Output of a DFT surrogate for possibly hypothetical materials.

At the ML-r²SCAN+rVV10 level, TlAlSe2 (I4/mcm) shows a cohesive energy of 3.74 eV/atom.
According to ML-r2SCAN, Cu₅Ge₄ (I-4m2) has a cohesive energy of 3.75 eV/atom.